Surrogate-model predictions for materials that may not exist (not simulated directly).

Crystal  Symmetry  Theory  Remark  Result
Sn2La3  P4/mbm  ML-r2SCAN, quasi-harmonic to first order  -  r²SCAN orientation-averaged coefficient of linear thermal expansion at room temperature 11.4 ×10⁻⁶ K⁻¹
BaGe6 contact on InAs(001)  -  ML-r2SCAN with HSE06 band edges  this method failed a lab check  n-type SBH -0.61 eV